Mg<sub>2</sub>ThS<sub>4</sub> (Cmmm)
functional: ML-r2SCAN shifted to the HSE06 gap
onset of direct absorption at 1 per μm: 3.79 eV

Al4SnTe7 (Pmn21)
functional: ML-r2SCAN+rVV10 shifted to the HSE06 gap
onset of direct absorption at 1 per μm: 2.41 eV